Formula; Symmetry; System; Theory; Remark; Ionization potential [eV]
KPr2Cu2Ag3Se6; P-1; (101) surface, from the bulk band edges; ML-r²SCAN; 4f levels left out; 4.4
Ca2BaP2O8(2-11) surface; #2; from the bulk band edges; ML-HSE; -; 7.4
LaSbS3(001) surface; #62; from the bulk band edges; ML-HSE; -; 5.8
Rb2Na2IrO4; P21/c; (10-2) surface, from the bulk band edges; ML-HSE; -; 3.1
Rb2NiP6; I4/mmm; (112) surface, from the bulk band edges; ML-HSE; -; 4.4
GaMnCaSrO5(021) surface; #5; from the bulk band edges; ML-r²SCAN; -; 4.2
Ba6Gd2W3O18; R-3; (10-11) surface, from the bulk band edges; ML-r²SCAN; -; 5.0
Hg2I3Cl(001) surface; #15; from the bulk band edges; ML-HSE; -; 6.9